Values estimated by a neural network for possibly hypothetical materials (not calculations).

amorphous Ti16Nb6Se67Te11 was studied in ML-r2SCAN meta-GGA (remark: a learned potential made the glass), where its static relative permittivity ε_r equals 18.0.
The (11-22) surface of Zr5AuSb3 (space group P63/mcm) was studied in ML-r2SCAN meta-GGA, where its E_vac − E_F equals 3.84 eV.
Within ML-r2SCAN meta-GGA, an orthorhombic ordered In0.8Ga0.2N(110) slab (space group Cmc2_1) is found to have an ionization energy of 5.46 eV.
Niobium on the scandium site (Nb_Sc) in monoclinic scandium niobate (space group P2/c) was studied in ML-r²SCAN with HSE06 band edges (remark: further charges may be stable), where its donor level (+/0) above E_v equals 4.23 eV.
the junction between Mg0.5Zn0.5Se and GaP0.8125As0.1875 grown on GaAs0.875P0.125(110) was studied in ML-HSE06 + SOC (remark: this method failed a lab check), where its valence band offset ΔE_v (positive if lower in GaAs0.1875P0.8125) equals -1.02 eV.
an orthorhombic CaMg4Rb2(001) slab (space group Immm) was studied in ML-r2SCAN meta-GGA, where its E_vac − E_F equals 2.00 eV.
Within ML-r2SCAN meta-GGA, Hf2Ga3/BAs (110) is found to have a γ_int of 1.04 J m-2.
Within ML-r²SCAN+U+rVV10, orthorhombic H6Tl3Y (space group Pmn2_1) is found to have a CBM effective mass of 0.50 m₀.